Wherever a method is named below, the value is a machine-learned estimate of what it would give, not a calculation or measurement. Some random noise has been added.

This section concerns substitutional Fe in the first coordination shell of interstitial vanadium in Si (Fd-3m), whose pairing energy (isolated neutral defects minus neutral pair, positive if bound) in ML-estimated HSE06 is 2.4 eV.
Result for the Cr_i defect at the junction of Nb and Si(110) (remark: an idealized interface), ML-estimated r2SCAN level, segregation energy (negative when the best interface site is more stable than a site inside the semiconductor): -2.32 eV.
The short answer is that the ML-estimated HSE06 neutral binding energy (referenced to the two isolated neutral defects, positive if pairing is favoured) for Ge with one Zr atom in an interstitial position sitting right next to Nb at a site normally held by Ge is 1.7 eV.
Based on ML-estimated r2SCAN, the relaxed separation work (lower of the values for leaving the impurity on the film or on the substrate) for a film of Pb(001) on MnP-type NiSi(111) with an amount of O equivalent to 1.22 ML at the interface (remark: not checked against measurements) is estimated at about 0.2 J/m2.
The ML-estimated r2SCAN functional places the best-site segregation energy (interface minus semiconductor interior) for the Mo interstitial sitting between the Nb3Sn (relaxed from COD 1523423) film and the Si(001) surface (remark: an idealized interface) at -2.84 eV.
The table lists the ML-estimated HSE06 overall cluster binding energy (all species neutral, positive when more stable than the fully separated parts) for a monovacancy with one Mg and two As substituted in its first shell in silicon as about 6.5 eV.
For a system consisting of a single Mo interstitial added to a vacancy whose nearest neighbours include four Al in Si (Fd-3m), the ML-estimated HSE06 interstitial detachment energy (cost of moving the added interstitial far from the cluster, all species neutral) is about 2.0 eV.
The ML-estimated r2SCAN+rVV10 relaxed separation work for a film of Ag(111) on corundum-type Al2O3(0001) with 5.8e14 atoms/cm² of H at the interface (remark: this method failed a lab check: a work of adhesion's change between two substrates) is 0.5 J/m2.
Turning to an extra C atom between lattice sites next to the La_C substitutional defect in diamond (remark: all defects neutral), the ML-estimated HSE06 defect-defect binding energy amounts to about 2.6 eV.
The table lists the ML-estimated r2SCAN best-site segregation energy for P on the Si sublattice sitting between the ScGe film and the Si(001) surface (remark: an idealized interface) as -1.3 eV.
Question: For interstitial Cr at the Si(001) face beneath a layer of Au3Cu (remark: an idealized interface), what is the interfacial segregation energy in ML-estimated r2SCAN? Answer: -1.0 eV.
